Predictions of a model fitted to DFT for possibly hypothetical materials:

ZnScAlTe2Se2 in P1
functional: ML-r2SCAN+rVV10
Debye temperature θD from the average phonon frequency: 305 K

Bi2CaO6 in P42/mnm
functional: ML-r2SCANh
estimated min. direct gap: 0.8 eV